Estimates, from a fitted model

# ML-estimated in-plane lattice constant [ångströms]; ML-estimated thermal conductivity [W/m·K]; ML-estimated melting temperature [K]; ML-estimated Debye temperature Θ_D [kelvin]; ML-estimated average atomic volume [Å³/atom]
hexagonal SrNaP (#189) | 7.94 2.39 1459 330 25.5
tetragonal Na3BeF5 (#130) | 8.46 2.97 925 410 12.07
hexagonal EuH6Au3C6N6S3 (#193) | 8.47 2.05 597 180 15.41
cubic Rb6Ba4Cu12Te13 (#204) | 6.228 0.74 1136 180 29.9
Cs2KNdF6 (Fm-3m) | 9.35 0.99 1272 220 21.6
tetragonal Tb2Ni1.7622Pd0.0178In (#127) | 7.52 17.1 1325 260 20.6
cubic Ag0.88Sb0.12 (#225) | 7.92 51 991 190 17.91
hexagonal Dy0.8Y0.2PtMg (#189) | 7.56 14.8 1594 220 20.9
cubic HfNbZrTiVC5 (#225) | 4.817 14.4 2943 650 11.33
tetragonal FeSe0.98S0.02 (#129) | 3.803 4.55 1225 200 19.58
tetragonal Ho2Be2GeSe7 (#113) | 9.05 1.34 1371 260 22.5
cubic Mn0.062Ge0.345Sn0.593Se0.92S0.08 (#225) | 8.36 0.62 839 190 25.6
hexagonal NaBeP (#194) | 3.731 15.6 1445 520 17.27
cubic LiSi2Ni (#225) | 6.64 37.0 1195 510 12.60
Co3Mo3C0.9N0.1 (Fd-3m) | 11.47 4.02 1760 490 11.85
tetragonal TbNbGa (#129) | 4.235 11.3 1760 290 21.4